Rough figures, taken from calculations and perturbed at random

When a vacant beryllium site in wurtzite BeO is calculated with approximate HSE06, the 0/-1 ionization level above the VBM is 1.23 eV.